compound & symmetry & method & remark & result \\
\hline
cubic Cu(100) on a cubic AlAs(100) substrate & - & ML-r²SCAN+rVV10 & this method failed a lab check & interface separation energy 2.09 J/m2 \\
amorphous Al$_{0.64}$Ti$_{0.16}$Si$_{0.12}$La$_{0.08}$O$_{1.64}$ & - & ML-r²SCAN & a learned potential made the glass & estimated band gap including tail states 3.28 eV \\
amorphous silicon titanium oxynitride (Si$_{0.82}$Ti$_{0.18}$O$_{1.217}$N$_{0.522}$) & - & an ML model of a learned potential & - & density (d) 2.70 g/cm3 \\
4H SiC(11-20) with a trigonal ZrS$_{2}$(0001) overlayer & - & ML-r²SCAN+rVV10 with HSE06 band edges & - & VBO (ZrS$_{2}$ relative to SiC) -0.12 eV \\
Nb$_{5}$P$_{2}$O$_{12}$ & No. 64 & ML-r²SCAN+U+rVV10 & - & formation energy per atom -2.63 eV/atom \\
Ba$_{4}$Co$_{2}$TaMoO$_{12}$ & No. 65 & ML-r²SCAN+U & - & electron effective mass m* 3.4 m_e \\
Sr(111)/calcite-type CaCO$_{3}$(10−14) & - & ML-r²SCAN+rVV10 & this method failed a lab check & work of interfacial separation per unit area 0.61 J/m2 \\
amorphous Se$_{0.36}$Ge$_{0.25}$Si$_{0.23}$Te$_{0.16}$ & - & ML-r²SCAN+rVV10 & a learned potential made the glass & mass per unit volume 4.19 g/cm3 \\